Within ML-r2SCAN+rVV10 with HSE06 band edges, FeNi₃(110) (Pm3̄m) on a Na₂Te(110) (Fm3̄m) substrate (remark: this method failed a lab check) is found to have an electron injection barrier of 0.6 eV.
Within ML-HSE06 with spin–orbit coupling, the ZnₓCd₁₋ₓTe (x = 0.0625)/CdₓMg₁₋ₓTe (x = 0.6875) heterojunction (substrate: Zn₀.₃₁₂₅Cd₀.₆₈₇₅Se(001)) (remark: this method failed a lab check) is found to have a ΔE_c (Cd₀.₆₈₇₅Mg₀.₃₁₂₅Te relative to Zn₀.₀₆₂₅Cd₀.₉₃₇₅Te) of 0.2 eV.
Bi₂(CO₃)₃ (R3m) was studied in ML-r2SCAN+rVV10, averaged at 300 K, where its average effective mass of holes equals 2.1 m_0.
Within ML-r²SCAN, TiRh₆Pd (Fm3̄m) is found to have a modulus of elasticity in shear of 132 GPa.
Within ML-r²SCAN, MgZn5Ga4NiPt9 (R3m) is found to have a bare plasma frequency ω_pl of 5.6 eV.
Within ML-r2SCAN+rVV10 with HSE06 band edges, Ba(110) on LiGaO2(010) (β-NaFeO2 structure) is found to have an electron injection barrier of 0.6 eV.
Within ML-r²SCAN, Sc₅HfPd₄ (P3m1) is found to have a bare plasma frequency ω_pl of 3.2 eV.
Within ML-r2SCAN+rVV10, ZnAl2SiP4 (I-42m) (temperature: 300) is found to have an average lattice thermal conductivity κ_L at 300 K without isotope scattering (Boltzmann transport equation, r2SCAN) of 37 W m⁻¹ K⁻¹.